# Surrogate-model predictions

Pbcn MgTe2O5(010) on P61 In2Se3(10-10) | ML-r2SCAN+rVV10 with HSE06 band edges | valence band lineup (MgTe2O5 measured from In2Se3) -0.48 eV
C2/c Y2SiO5(20-1)/I-42d CuInSe2(103) heterostructure | ML-r2SCAN+rVV10 with HSE06 band edges | valence band lineup (Y2SiO5 measured from CuInSe2) -2.99 eV
Pnma GeS(100)/I4_1/amd TiO2(101) heterostructure | ML-r2SCAN+rVV10 with HSE06 band edges | valence band lineup (GeS measured from TiO2) 3.03 eV
Fm-3m RbBr(110) on I-42d CuGaSe2(101) | ML-r2SCAN+rVV10 with HSE06 band edges | valence band lineup (RbBr measured from CuGaSe2) -2.33 eV
F-43m InSb(110)/R-3c AlF3(10-14) heterostructure | ML-r2SCAN+rVV10 with HSE06 band edges | valence band lineup (InSb measured from AlF3) 7.04 eV
Pa-3 FeS2(100) on Pnma CaTiO3(100), fit 3 | ML-r2SCAN+rVV10 with HSE06 band edges | valence band lineup (FeS2 measured from CaTiO3) 1.97 eV
Pmc2_1 AlInN2(100) [wurtzite (11-20)]/P-3m1 Cs2PtC2(10-10) heterostructure | ML-r2SCAN+rVV10 with HSE06 band edges | valence band lineup (AlInN2 measured from Cs2PtC2) -1.82 eV
Fm-3m ZrO2(110)/Cmcm InPO4(010) heterostructure | ML-r2SCAN+rVV10 with HSE06 band edges | valence band lineup (ZrO2 measured from InPO4) 1.52 eV
Fm-3m KF(100)/I-42d CuInSe2(103) heterostructure | ML-r2SCAN+rVV10 with HSE06 band edges | valence band lineup (KF measured from CuInSe2) -3.66 eV
Fm-3m ThO2(110)/F-43m GaAs(100) heterostructure | ML-r2SCAN+rVV10 with HSE06 band edges | valence band lineup (ThO2 measured from GaAs) -3.63 eV
Pnma BaI2(100)/R-3c IrF3(10-14) heterostructure | ML-r2SCAN+rVV10 with HSE06 band edges | valence band lineup (BaI2 measured from IrF3) -0.23 eV
I4/mmm Ca4Sb2O(001)/I4/mmm Ba2HfS4(001) heterostructure | ML-r2SCAN+rVV10 with HSE06 band edges | valence band lineup (Ca4Sb2O measured from Ba2HfS4) 1.81 eV